Estimates from a network trained on simulations for known or invented materials (not simulated directly):

According to ML-RPBE, the Ta5SbSe3(010) surface in Cm has a RPBE-calculated hydrogen adsorption energy ΔE_H* of -0.66 eV.
According to an ML model of the study of adsorption in HSE06 (starting from r2SCAN's structures), the (100) surface of AlTi7N8 in Fm-3m has a HSE06 adsorption energy of H of -0.24 eV.
At the ML-r2SCAN level, CaLaMnGa in F-43m shows a formation energy from the elements of -0.22 eV/atom.
According to ML-r2SCAN+U, N/Sc site exchange in Y2ScZrO5N in R3m (charge: 0) has a swap energy ΔE_swap for two nearby atoms of 9.07 eV.